Rough figures, taken from calculations and perturbed at random

* zinc blende SiGe, complex formed by a tin dopant on a germanium site and an antimony dopant on a silicon site (Sn_Ge–Sb_Si), alloy in an ordered configuration: approximate HSE06 (remark: Sn_Ge(0) can rearrange into a lower defect) binding energy (positive if they attract) (Fermi level at the valence band's top) 0.03 eV
* α-quartz SiO2, complex formed by sodium in an interstitial position and a boron dopant on a silicon site (Na_i–B_Si): approximate HSE06 binding energy (positive if they attract) (between neutral defects) 7.32 eV